Formula	Functional	Remark	Barrier height for holes going from the film to the substrate [eV]
C2/c Lu2SiO5 (20-1)/I4/mmm Ba2ZnN2 (110) junction	ML-r2SCAN+rVV10 with HSE06 band edges	-	-3.11
P21/c XeF4 (10-2)/Ia-3 Gd2O3 (110) junction	ML-r2SCAN+rVV10 with HSE06 band edges	4f levels left out	-0.93
Pca21 CoAsS(120) on P3121 BaZnO2(01-12)	ML-r2SCAN+rVV10 with HSE06 band edges	-	1.35
C2/c LuNbO4(010) on Fm-3m LiI(100)	ML-r2SCAN+rVV10 with HSE06 band edges	-	-2.54
Pnnm RuP2(001) on Pm-3m BaSnO3(110)	ML-r2SCAN+rVV10 with HSE06 band edges	-	2.43
Fm-3m NaI (110)/P42/nmc HfO2 (001) junction, coincidence cell 4	ML-r2SCAN+rVV10 with HSE06 band edges	-	2.25
Fm-3m RbBr(100) on Pm-3m SrTiO3(110)	ML-r2SCAN+rVV10 with HSE06 band edges	-	-0.25
F-43m NbFeSb (110)/Fm-3m GeTe (110) junction	ML-r2SCAN+rVV10 with HSE06 band edges	-	-0.68
Im-3 IrP3 (110)/R3m GeTe (11-20) junction	ML-r2SCAN+rVV10 with HSE06 band edges	-	0.47
Cmcm InVO4 (011)/R-3c Al2O3 (0001) junction, coincidence cell 2	ML-r2SCAN+rVV10 with HSE06 band edges	-	-0.98
Fm-3m CaF2 (110)/P-3m1 CaCd2Sb2 (0001) junction	ML-r2SCAN+rVV10 with HSE06 band edges	-	-6.04
Fm-3m K2O (111)/F-43m GaN (110) junction	ML-r2SCAN+rVV10 with HSE06 band edges	-	1.89
R-3m RbNdO2 (0001)/R-3 CrGeTe3 (0001) junction	ML-r2SCAN+rVV10 with HSE06 band edges	4f levels left out	-0.16
P-31m CaSb2O6 (11-20)/P-3m1 BaMg2As2 (0001) junction	ML-r2SCAN+rVV10 with HSE06 band edges	-	-3.44
F-43m GaP (111)B/Cmcm AgCuS (100) junction	ML-r2SCAN+rVV10 with HSE06 band edges	-	-0.23
Fd-3m Mg2GeO4 (110)/P21/c SrBiO3 (10-1) junction	ML-r2SCAN+rVV10 with HSE06 band edges	-	-2.10
I4/mmm K2HgO2 (001)/Pna21 BiInO3 (100) junction	ML-r2SCAN+rVV10 with HSE06 band edges	-	0.94
P-4m2 AlInP2 (100) [zincblende (110)]/R-3m RbHoO2 (10-11) junction	ML-r2SCAN+rVV10 with HSE06 band edges	4f levels left out	1.88
Fm-3m SrF2 (110)/Pna21 CdP2 (110) junction, coincidence cell 3	ML-r2SCAN+rVV10 with HSE06 band edges	-	-5.03
Pnma ThS2 (011)/P-4m2 InGaP2 (112) [zincblende (110)] junction	ML-r2SCAN+rVV10 with HSE06 band edges	-	-0.83
Pm-3m Sr3BiN (110)/C2/m Ca3V2O8 (201) junction	ML-r2SCAN+rVV10 with HSE06 band edges	-	4.56
F-43m InAs (110)/R-3m NaInSe2 (01-12) junction	ML-r2SCAN+rVV10 with HSE06 band edges	-	1.22
Fd-3m MgAl2O4(100) on I4/mmm Th2N2Te(101), fit 2	ML-r2SCAN+rVV10 with HSE06 band edges	-	-3.96
P4/nmm SnO (001)/Pm-3m TlBr (110) junction	ML-r2SCAN+rVV10 with HSE06 band edges	-	1.38
Pm-3m KMgF3 (110)/I4/mmm Ba2SnO4 (001) junction	ML-r2SCAN+rVV10 with HSE06 band edges	-	-5.04
Fm-3m PbF2(110) on I-42d CuInSe2(101)	ML-r2SCAN+rVV10 with HSE06 band edges	-	-2.63
P41212 TeO2 (101)/Pm-3m SrTiO3 (100) junction, coincidence cell 2	ML-r2SCAN+rVV10 with HSE06 band edges	-	-0.01
Fm-3m HgF2 (100)/Ia-3 In2O3 (100) junction	ML-r2SCAN+rVV10 with HSE06 band edges	-	-0.54
P42/mnm SnO2(110) on P3121 Se(10-10)	ML-r2SCAN+rVV10 with HSE06 band edges	-	-2.79
Pm-3m BaSnO3 (100)/F-43m BeS (110) junction	ML-r2SCAN+rVV10 with HSE06 band edges	-	-0.94
R-3m CuAlO2 (01-12)/P42/mnm MgH2 (100) junction	ML-r2SCAN+rVV10 with HSE06 band edges	-	1.50
R-3m Ca2AsI(10-14) on Pm-3m SrTiO3(110)	ML-r2SCAN+rVV10 with HSE06 band edges	-	2.86